{"compound": "CoMoPtWN4", "space_group": "Pc", "method": "ML-r²SCAN", "predicted energy band gap [eV]": 0.00}
{"compound": "junction between ZnCdSe (31.25% Zn) and AlAsP (37.5% P), (001) orientation, at the in-plane lattice constant of InP", "method": "ML-HSE06 + spin-orbit coupling", "remark": "this method failed a lab check", "E_c(AlAs0.625P0.375) - E_c(Zn0.3125Cd0.6875Se) [eV]": 0.46}